Neural-network predictions for real and hypothetical materials (not simulated directly).

InGaAs (56.25% In)/AlGaAs (43.75% Al) heterojunction (substrate: In₀.₃₇₅Ga₀.₆₂₅As(001)) / ML-HSE06 + spin-orbit coupling (remark: this method failed a lab check) / VBO (In₀.₅₆₂₅Ga₀.₄₃₇₅As − Al₀.₄₃₇₅Ga₀.₅₆₂₅As) 0.2 eV
AlGaP (56.25% Al)/AlGaAs (75% Al) heterojunction (substrate: Si(001)) / ML-HSE06 + spin-orbit coupling (remark: this method failed a lab check) / VBO (Al₀.₅₆₂₅Ga₀.₄₃₇₅P − Al₀.₇₅Ga₀.₂₅As) -0.5 eV
In0.5Ga0.5As0.9375Sb0.0625/AlP on Zn0.125Cd0.875Se(001) / ML-HSE06 + spin-orbit coupling (remark: this method failed a lab check) / VBO (In₀.₅Ga₀.₅As₀.₉₃₇₅Sb₀.₀₆₂₅ − AlP) 0.6 eV
In0.75Al0.1875Ga0.0625As/In0.9375Ga0.0625As on InAs(001) / ML-HSE06 + spin-orbit coupling (remark: this method failed a lab check) / VBO (In₀.₇₅Al₀.₁₈₇₅Ga₀.₀₆₂₅As − In₀.₉₃₇₅Ga₀.₀₆₂₅As) 0.0 eV